Ti5Ge3 on diamond(111) by ML-r²SCAN with HSE06 band edges (remark: this method failed a lab check) → n-type barrier height 3.98 eV
intermetallic NiPt3Au6 [P-3m1], (02-21) slab by ML-RPBE → ΔE_O (RPBE) 1.46 eV
PaV3O6 (protactinium vanadium oxide) [R3] by ML-r2SCAN meta-GGA → estimated E_gap 0.09 eV
Li6 O2 Te1 [Pnma], (010) slab by ML-r2SCAN meta-GGA → IP 4.11 eV
Ge1 Ni1 Se3 [R-3], selenium vacancy (VSe) by ML-HSE06 hybrid DFT (remark: further charges may be stable) → (1+/0) CTL above the VBM 0.34 eV
AlGaN2(0001) contacted by Y3Si5 by ML-r²SCAN with HSE06 band edges (remark: this method failed a lab check) → n-type barrier height 1.28 eV
Cu2 La1 O2 Pu1 Te2 [P4mm] by ML-r2SCAN meta-GGA → static dielectric constant κ 22.8
Be1 C4 Mg3 O12 [R-3] by ML-r2SCAN meta-GGA → clamped-ion dielectric permittivity ε(∞) 2.70
Ca2Mn2Co2As3C [P31m] by ML-r2SCAN meta-GGA → ħω_p 1.98 eV
Pd2B(101) [Pnnm] deposited on CaS(100) [Fm-3m] by ML-r²SCAN+rVV10 with HSE06 band edges (remark: this method failed a lab check) → n-type barrier height 1.39 eV
Tl(0001) on top of MoN(10−10) by ML-r²SCAN+rVV10 (remark: this method failed a lab check) → interface separation energy 1.03 J/m²
P63mc AlN(0001)B on R-3m RbYS2(0001) by ML-r²SCAN+rVV10 with HSE06 band edges → hole barrier from the film into the substrate -3.35 eV
alpha-gallium germanium telluride, nitrogen-for-tellurium substitution (NTe) by ML-r²SCAN+rVV10 with HSE06 band edges (remark: further charges may be stable) → (0/1−) CTL above the VBM 0.04 eV
amorphous Ge48Sb13Se10Te29 by ML-r²SCAN+rVV10 (remark: a learned potential made the glass) → Young's modulus E 34.6 GPa
Pbcn AlTaO4(010) on P4/nmm Bi2OS2(001), fit 2 by ML-r²SCAN+rVV10 (remark: this method failed a lab check) → work of separation per unit area 0.69 J/m²
Co1 Na2 S4 Sb1 [Cc] by ML-HSE06 hybrid DFT → estimated E_gap 2.21 eV
amorphous Hf79Ti11Si10 oxide by ML-r²SCAN with HSE06's shift (remark: a learned potential made the glass; this method failed a lab check) → estimated Tauc gap 4.40 eV
Ba6 Ge1 H18 Ti2 [Fm-3m] by ML-HSE06 hybrid DFT → estimated E_gap 1.50 eV
zirconium yttrium oxide glass (Y/(Zr+Y) = 0.15) by ML-r²SCAN+rVV10 (remark: a learned potential made the glass) → Young's modulus E 137 GPa
Ni(111) on top of LaPO4(001) by ML-r²SCAN+rVV10 (remark: this method failed a lab check) → interface separation energy 0.93 J/m²
VS2/α-In2Se3 monolayer (octahedral In down) junction by ML-r²SCAN+rVV10 → unrelaxed W_sep 0.25 J/m²
BaZrO3(100) [Pm-3m]/GaSe(0001) [P6_3/mmc] interface by ML-r²SCAN+rVV10 with HSE06 band edges → hole barrier from the film into the substrate -0.72 eV
C4N4S3 [Pbcn] by ML-r²SCANh → E_f 0.26 eV per atom
Cd4 S1 Se1 Te2 [I-42m], lithium at an interstitial site (Li_i) by an ML model of the study of a defect (r²SCAN+rVV10, against HSE06's band edges) (remark: further charges may be stable) → formation energy of the defect with the Fermi level at mid-gap, under growth conditions that favour it -0.04 eV
amorphous Ge48As27Sb25 by ML-r2SCAN meta-GGA (remark: a learned potential made the glass) → static relative permittivity ε_r 27.1
Si(100) contacted by Sc2Pt by ML-r²SCAN with HSE06 band edges (remark: this method failed a lab check) → n-type barrier height 0.15 eV
AgCuBeGeS4 [I-4] by ML-HSE06 hybrid DFT → estimated E_gap 2.34 eV
MgVSiCl4 [Imma], (001) surface by ML-r²SCAN+U → IP 5.10 eV
amorphous Ge96Nb4 oxide by ML-r²SCAN with HSE06's shift (remark: a learned potential made the glass; this method failed a lab check) → estimated Tauc gap 4.96 eV
O9 Sb2 Sr1 Ta2 [Fmm2], (113) slab by ML-r2SCAN meta-GGA → IP 6.31 eV
Ag2 Cu1 O12 P4 [C2/c] by ML-HSE06 hybrid DFT → estimated E_gap 3.33 eV
Li4YMgP3 [R3m], at 300 K by ML-r2SCAN meta-GGA → lattice thermal conductivity κ_pure of isotopically pure material 3.4 W/(m·K)